Estimated by a model fitted to DFT

When interstitial H diffusion in InP (No. 216) (zinc-blende, 1- charge state) is calculated with ML-HSE06, the migration barrier is 1.2 eV.
We ran ML-predicted HSE06 on Na at the Hf position complexed with vanadium in an interstitial position in monoclinic HfO2 (No. 14) and found that its binding energy of the complex for Na_Hf (q = -3) + vanadium_i (q = +3) -> (Na_Hf–vanadium_i) (q = 0) (isolated defects minus complex) is 3.27 eV.